Machine-learning estimates, not calculations

Ni, migration of the Sr$_{Ni}$–Vac$_{Ni}$ pair; surrogate DFT (r2SCAN); migration barrier: 1.67 eV
SeZn, interstitial aluminum (Al$_{i}$) diffusion, neutral; ML-predicted hybrid DFT (HSE06); migration barrier: 1.02 eV